| Crystal | Symmetry | System | Theory | Remark | Result |
|---|---|---|---|---|---|
| Ge2MoO5 | P21/c | - | ML-r2SCAN+rVV10 | - | κL (avg., isotopically pure, 300 K, r2SCAN-BTE) 1.74 W/(m K) |
| Ga2 Mg1 N4 Si1 | #31 | - | ML-G0W0 with spin-orbit coupling | - | estimated bandgap 4.91 eV |
| Ir5 Mg1 Pd5 Y6 | #65 | - | ML-r²SCAN | - | bulk elastic modulus 133 GPa |
| Pd3 Ti1 | #129 | (110) slab | ML-r²SCAN | - | vacuum work function 4.43 eV |
| S1 Sn1 | #198 | Hᵢ | an ML model of the study of a defect (r2SCAN+rVV10, against HSE06's band edges) | further charges may be stable | defect formation enthalpy at mid-gap EF under the growth conditions most favourable to the defect 1.48 eV |
| Ga16 In8 N23 P1 | #6 | - | ML-HSEsol | - | formation energy per atom -0.38 eV atom⁻¹ |
| RaTe | Pmc21 | Sb on Te's site | ML-r2SCAN+rVV10 with HSE06 band edges | further charges may be stable | E(-/0) - E_VBM 1.02 eV |
| a-(SiO₂)₀.₆₈₄(Al₂O₃)₀.₂₁₇(La₂O₃)₀.₀₉₉ | - | - | ML-HSE | a learned potential made the glass | estimated bandgap energy with band tails included 5.64 eV |
| PdO2 | I4/mmm | - | ML-r2SCAN+rVV10 | - | bulk elastic modulus 104 GPa |
| Ni7 Pt3 | #25 | - | ML-r²SCAN | - | bulk elastic modulus 223 GPa |
| In2 Mg1 O4 | #15 | (010) slab | ML-r²SCAN | - | ionisation energy 6.14 eV |
| La7TbNiRh5 | R-3m | - | ML-r²SCAN | 4f levels left out | estimated bandgap 0.00 eV |
| monolayer MoTe₂/Au (110) interface | - | - | ML-r2SCAN+rVV10 with HSE06 band edges | this method failed a lab check | n-SBH 0.54 eV |
| Br3 Cs1 Sr1 | #62 | (101) slab | ML-r²SCAN | - | surface energy σ 0.20 J/m2 |
| a-Zn₁₇As₃₈Te₃₅S₁₀ (at.%) | - | - | ML-r2SCAN+rVV10 | a learned potential made the glass | E_form -0.08 eV atom⁻¹ |
| SiGe (110) covered by TaS₂ | - | - | ML-r2SCAN with HSE06 band edges | this method failed a lab check | n-SBH 0.40 eV |
| Ca3Cu2Mg2P4 | P1 | - | ML-r²SCAN | - | CBM effective mass 0.65 mₑ |
| MgInGaS4 | I-4 | - | ML-r2SCAN+rVV10 | - | G-modulus 19.8 GPa |
| As2 O15 V4 | #96 | Va(O)⁰, in the oxygen-rich limit | ML-r²SCAN | - | energy of formation 1.17 eV |
| Au1 F6 In3 | #225 | - | ML-r2SCAN+U | - | estimated bandgap 1.60 eV |
| Al1 C1 Mo1 Y1 | #13 | - | ML-r2SCANh | - | estimated bandgap 0.00 eV |
| Ag1 Cu4 La2 Sn3 | #115 | (001) slab | an ML model of the study of adsorption in HSE06 (starting from r2SCAN's structures) | - | HSE06 adsorption energy of CH₃ 0.49 eV |
| Ho3RuO7 | C2221 | - | ML-HSE06, on the structure from r2SCAN+U | - | optical dielectric constant 4.98 |
| Ga14ZnSi | Immm | - | ML-r²SCAN | - | formation energy per atom 0.16 eV atom⁻¹ |